Estimates from a network trained on simulations for known or invented materials (not simulated directly)

| Compound | Functional | Remark | Elastic modulus (E) [GPa] |
|---|---|---|---|
| melt-quenched amorphous As14Ge13Se66Te7 | ML-r2SCAN+rVV10 | a learned potential made the glass | 14 |
| melt-quenched amorphous Al2O3-MgO-Nb2O5 (27.6 mol% MgO and 12.9 mol% Nb2O5, balance Al2O3) | ML-r2SCAN+rVV10 | a learned potential made the glass | 138 |